| Formula | Symmetry | Functional | Predicted energy gap [eV] |
|---|---|---|---|
| F14H10O5 | C2/c | ML-r2SCAN+rVV10 | 2.97 |
| Ti5SiSnB2 | P21/c | ML-r2SCAN | 0.00 |